Surrogate-model predictions

With estimated r²SCAN+rVV10, we obtain for NbO (100)/hexagonal NbN (101̄1) a work per unit area to separate the interface into two free surfaces of 3.82 J m-2.
With estimated r²SCAN+rVV10, we obtain for ScSi (111)/TiSe₂ (0001) a work per unit area to separate the interface into two free surfaces of 0.94 J m-2.
Calculations on hexagonal Co (0001)/NaAlF₄ (010) with estimated r²SCAN+rVV10 (remark: this method failed a lab check: work of separation) yield a work per unit area to separate the interface into two free surfaces of 0.31 J m-2.
Calculations on P6/mmm La10Si8O3(10-10) on P63/mmc Ta2GaC(0001) with estimated r²SCAN+rVV10 yield a work per unit area to separate the interface into two free surfaces of 3.13 J m-2.
With estimated r²SCAN+rVV10, we obtain for TiIr₃ (100)/SrRuO₃ (010) a work per unit area to separate the interface into two free surfaces of 5.03 J m-2.
With estimated r²SCAN+rVV10, we obtain for PdSi (011)/CuTe (001) a work per unit area to separate the interface into two free surfaces of 0.61 J m-2.
Calculations on FeNi₃ (110)/trigonal SiO₂ (101̄1) with estimated r²SCAN+rVV10 (remark: this method failed a lab check: work of separation) yield a work per unit area to separate the interface into two free surfaces of 2.29 J m-2.
Calculations on VRh₃ (100)/TbHg (110) with estimated r²SCAN+rVV10 yield a work per unit area to separate the interface into two free surfaces of 3.54 J m-2.